ML-r²SCAN+rVV10 with HSE06 band edges gives Ag_Se in CsMn2Se3 (No. 62) (remark: further charges may be stable) a donor ionization energy (0/+) of 1.15 eV. ML-r²SCAN with HSE06 band edges predicts that S on O's site in Ba3Nb2O2(PO4)4 (P-1) (remark: further charges may be stable) has a donor ionization energy (0/+) of 3.31 eV. ML-r²SCAN with HSE06 band edges gives H_i in LiPO3 (No. 161) (remark: further charges may be stable) a donor ionization energy (0/+) of 3.18 eV. ML-DD-RSH-CAM predicts that As_Si in Cd2GeSiP4 (No. 82) (remark: further charges may be stable) has a donor ionization energy (0/+) of 0.65 eV. ML-r²SCAN+rVV10 with HSE06 band edges gives Si_Al in CaAl2Te4 (No. 125) (remark: further charges may be stable) a donor ionization energy (0/+) of 0.28 eV. ML-r²SCAN with HSE06 band edges gives O_i in LaVO4 (No. 114) (remark: further charges may be stable) a donor ionization energy (0/+) of 3.55 eV. ML-r²SCAN with HSE06 band edges gives Mn_i in WN2 (No. 227) (remark: further charges may be stable) a donor ionization energy (0/+) of 0.11 eV. ML-DD-RSH-CAM gives Se_Hg in CdHgSe2 (No. 153) (remark: further charges may be stable) a donor ionization energy (0/+) of 1.07 eV. ML-HSE06 predicts that Br_S in Mg3SeS2 (No. 71) (remark: further charges may be stable) has a donor ionization energy (0/+) of 0.02 eV. ML-r²SCAN with HSE06 band edges gives O_P in Li4SrP2 (No. 166) (remark: further charges may be stable) a donor ionization energy (0/+) of 0.08 eV. ML-r²SCAN with HSE06 band edges gives F_S in PdS (No. 84) (remark: further charges may be stable) a donor ionization energy (0/+) of 0.02 eV. ML-r²SCAN with HSE06 band edges gives F_O in ZrO2 (No. 14) (remark: further charges may be stable) a donor ionization energy (0/+) of 0.25 eV. ML-r²SCAN with HSE06 band edges predicts that Cl_i in CsBCl4 (No. 62) (remark: further charges may be stable) has a donor ionization energy (0/+) of 5.44 eV. ML-HSE06 predicts that Al on Zn's site in Cd4ZnTe5 (R3m) (remark: further charges may be stable) has a donor ionization energy (0/+) of 0.01 eV. ML-r²SCAN with HSE06 band edges predicts that W on Nb's site in YNbO4 (C2/c) (remark: further charges may be stable) has a donor ionization energy (0/+) of 1.36 eV. ML-HSE06 predicts that F_O in RbClO4 (No. 43) (remark: further charges may be stable) has a donor ionization energy (0/+) of 4.99 eV. ML-r²SCAN with HSE06 band edges gives La on B's site in LaBSb2O6 (P2/c) (remark: further charges may be stable) a donor ionization energy (0/+) of 3.25 eV. ML-HSE06 predicts that Hf_Ho in CsHoCdTe3 (No. 63) (remark: further charges may be stable; 4f levels left out) has a donor ionization energy (0/+) of 0.79 eV. ML-DD-RSH-CAM gives O_P in FeP4 (No. 14) (remark: further charges may be stable) a donor ionization energy (0/+) of 0.91 eV. ML-r²SCAN with HSE06 band edges gives C_N in GaAl2N3 (No. 8) (remark: further charges may be stable) a donor ionization energy (0/+) of 4.02 eV. ML-r²SCAN with HSE06 band edges predicts that Co on Ba's site in BaAu2O4 (I41/a) (remark: further charges may be stable) has a donor ionization energy (0/+) of 2.43 eV. ML-r²SCAN with HSE06 band edges gives Mg_Cu in CuAuIn2S4 (No. 42) (remark: further charges may be stable) a donor ionization energy (0/+) of 0.02 eV. ML-HSE06 predicts that Al on Se's site in CuAlSe2 (I-42d) (remark: further charges may be stable) has a donor ionization energy (0/+) of 1.24 eV. ML-r²SCAN with HSE06 band edges predicts that H_i in AgTaS3 (No. 63) (remark: further charges may be stable) has a donor ionization energy (0/+) of 0.02 eV. ML-DD-RSH-CAM gives interstitial Yb in YbS2 (Pa-3) (remark: further charges may be stable) a donor ionization energy (0/+) of 0.55 eV. ML-r²SCAN with HSE06 band edges gives Sn_In in InAlN2 (No. 26) (remark: further charges may be stable) a donor ionization energy (0/+) of 0.00 eV. ML-r²SCAN with HSE06 band edges predicts that Te on N's site in Hf2N2Se (P63/mmc) (remark: further charges may be stable) has a donor ionization energy (0/+) of 0.00 eV. ML-DD-RSH-CAM gives Al_Zn in AgZnGaTe3 (No. 8) (remark: further charges may be stable) a donor ionization energy (0/+) of 0.04 eV. ML-HSE06 gives Ni_Zn in Ba2ZnBiSb (No. 11) (remark: further charges may be stable) a donor ionization energy (0/+) of 0.69 eV. ML-HSE06 gives F on S's site in RuS2 (Pa-3) (remark: further charges may be stable) a donor ionization energy (0/+) of 0.55 eV. ML-r²SCAN with HSE06 band edges gives Ho on Zn's site in BaZn2O3 (Immm) (remark: further charges may be stable; 4f levels left out) a donor ionization energy (0/+) of 0.00 eV. ML-HSE06 predicts that Vac_O in MgCO3 (No. 167) (remark: further charges may be stable) has a donor ionization energy (0/+) of 4.44 eV.